Predictions of a model fitted to DFT for possibly hypothetical materials:

## LiInNpCl6 (P-31c)
ML-r2SCAN+rVV10 results
estimated E_g: 1.16 eV